ML estimates for real and hypothetical materials (not simulated directly).

| crystal | symmetry | case | theory | result |
|---|---|---|---|---|
| (010) Ca2LaRh3 surface | Cmmm | - | ML-RPBE | O adsorption energy (RPBE) -0.77 eV |
| (0001) CaMgZnIn surface | P3m1 | - | ML-r²SCAN | r²SCAN ΔE_ads(H) -0.36 eV |
| HfCoAs | F-43m | (311) surface | an ML model of the study of adsorption in HSE06+D4 (starting from r2SCAN+rVV10's structures) | H* adsorption energy ΔE_ads (hybrid DFT, HSE06+D4) -1.34 eV |
| (11-20) MgYAsS surface | R3m | - | ML-RPBE | ΔE_OH* (RPBE) -0.70 eV |
| (1-12) BaSrSmNbO6 surface | P-1 | - | ML-r²SCAN | r²SCAN ΔE_ads(F) -0.32 eV |
| silver indium sulfide (AgInS2) | I-42d | (110) surface plane | ML-RPBE | ΔE_OH* (RPBE) 1.01 eV |
| (11-3) Sr6IrN surface | C2/m | - | an ML model of the study of adsorption in HSE06+D4 (starting from r2SCAN+rVV10's structures) | S* adsorption energy ΔE_ads (hybrid DFT, HSE06+D4) -3.14 eV |
| (010) Ti3Ag13 surface | Amm2 | - | ML-r²SCAN | r²SCAN ΔE_ads(H) -0.39 eV |
| (40-1) Co3Ni3Pt8 surface | C2/m | - | ML-r²SCAN | r²SCAN ΔE_ads(S) -1.83 eV |
| (102) Hf5Pd11 surface | P4mm | - | ML-RPBE | N adsorption energy (RPBE) -0.64 eV |
| Sr2IrAl | R3m | (11-20) surface | ML-RPBE | Cl adsorption energy (RPBE) -2.58 eV |
| (001) RbNaCaLu4O8 surface | P2/c | - | ML-BEEF-vdW, on RPBE's structures | BEEF-vdW-computed energy of adsorption for OOH 3.60 eV |